{"compound": "ThS2", "space_group": "P63/mmc", "system": "F on S's site, in the growth that favours it most", "method": "ML-r²SCAN+rVV10 with HSE06 band edges", "remark": "further charges may be stable", "formation energy at the VBM for charge state +1 [eV]": -1.23}
{"compound": "Zn4Se3S", "space_group": "P-43m", "system": "F on S's site, in the growth that favours it most", "method": "ML-r²SCAN with HSE06 band edges", "remark": "further charges may be stable", "formation energy at the VBM for charge state +1 [eV]": -0.31}